compound & symmetry & case & theory & remark & transition level above valence band (0/-1) [eV] \\
\hline
ordered Cd0.5Zn0.5Te & P3m1, trigonal & Li incorporated on the Zn sublattice & ML-r²SCAN+rVV10 with HSE06 band edges & further charges may be stable & 0.07 \\
BaGd2ZnO5 & Pnma, orthorhombic & H in an interstitial position & ML-r²SCAN+rVV10 with HSE06 band edges & further charges may be stable & 3.14 \\
ZnSe & P63mc & Cu on Zn's site & ML-r²SCAN with HSE06 band edges & further charges may be stable & 0.94 \\
Mg3MoN4 & Pmn21 & Nb on Mo's site & ML-HSE06 & further charges may be stable & 0.70 \\
wurtzite-stannite Ag2ZnSiS4 & - & Sb incorporated on the Si sublattice & ML-r²SCAN with HSE06 band edges & further charges may be stable & 1.51 \\
tantalum pentoxide & Cm, monoclinic & Mo incorporated on the Ta sublattice & ML-r²SCAN with HSE06 band edges & further charges may be stable & 3.89 \\
YAl7N8 & Cm & Mg on Y's site & ML-HSE06 & further charges may be stable & 0.88 \\
BaPt2S3 & P41212, tetragonal & Cl incorporated on the S sublattice & ML-DD-RSH-CAM & further charges may be stable & 2.06 \\
chalcopyrite lithium aluminum telluride & - & N incorporated on the Te sublattice & ML-r²SCAN+rVV10 with HSE06 band edges & further charges may be stable & 0.41 \\
Sr2Bi2O5 & P21/m, monoclinic & N incorporated on the O sublattice & ML-HSE06 & further charges may be stable & 1.54 \\
strontium tungstate & I41/a, tetragonal & Nb incorporated on the W sublattice & ML-DD-RSH-CAM & further charges may be stable & 2.89 \\
Bi3SbSn2Se8 & C2/m, monoclinic & Bi vacancy & ML-r²SCAN+rVV10 with HSE06 band edges & further charges may be stable & 0.00 \\
Be2Si2AsP3 & C2 & Li on Be's site & ML-DD-RSH-CAM & further charges may be stable & 0.08 \\
NaGeAs & P63mc & Ge vacancy & ML-r²SCAN with HSE06 band edges & further charges may be stable & 0.15 \\
BaAl(BO3)F2 & P-62c & Mg on Al's site & ML-DD-RSH-CAM & further charges may be stable & 3.09 \\
germanium nitride & P63/m, hexagonal & Al incorporated on the Ge sublattice & ML-r²SCAN with HSE06 band edges & further charges may be stable & 0.94 \\
Ca2HfO4 & Pbam, orthorhombic & As incorporated on the O sublattice & ML-r²SCAN with HSE06 band edges & further charges may be stable & 2.92 \\
zinc oxide & P63mc, hexagonal & N incorporated on the O sublattice & ML-r2SCAN & further charges may be stable & 1.49 \\
Ba(OH)Br & Pnma & N on O's site & ML-DD-RSH-CAM & further charges may be stable & 4.68 \\
BaYCuSe3 & Cmcm, orthorhombic & K incorporated on the Ba sublattice & ML-HSE06 & further charges may be stable & 0.02 \\
K2Se5 & C2/m & Se on K's site & ML-r²SCAN+rVV10 with HSE06 band edges & further charges may be stable & 0.65 \\
tungsten disulfide & P63/mmc, hexagonal & W on the S site & ML-r²SCAN+rVV10 with HSE06 band edges & further charges may be stable & 1.14 \\
rubidium hydride & Fm-3m, cubic & Cu in an interstitial position & ML-HSE06 & further charges may be stable & 4.03 \\
ZnBeTe2 & I-42d, tetragonal & Zn on the Te site & ML-r²SCAN+rVV10 with HSE06 band edges & further charges may be stable & 1.52 \\
silver fluorosulfate & P21, monoclinic & C incorporated on the O sublattice & ML-r²SCAN with HSE06 band edges & further charges may be stable & 2.57 \\
Ba4Hf3O10 & I4/mmm, tetragonal & Nb incorporated on the Hf sublattice & ML-DD-RSH-CAM & further charges may be stable & 5.24 \\
NaCuThS3 & Cmcm, orthorhombic & S vacancy & ML-DD-RSH-CAM & further charges may be stable & 3.14 \\
CuBSeS & Cc, monoclinic & P incorporated on the Se sublattice & ML-HSE06 & further charges may be stable & 0.48 \\
gallium(II) sulfide & P63/mmc, hexagonal & F incorporated on the S sublattice & ML-DD-RSH-CAM & further charges may be stable & 1.70 \\
Cu2MgSiTe3S & Cm & N on Te's site & ML-r²SCAN+rVV10 with HSE06 band edges & further charges may be stable & 0.05 \\
Ba3YGe7O12 & P-1, triclinic & K incorporated on the Ba sublattice & ML-r²SCAN with HSE06 band edges & further charges may be stable & 0.35 \\
Cu2ZnSiTeS3 & Cm & B on Si's site & ML-HSE06 & further charges may be stable & 0.09 \\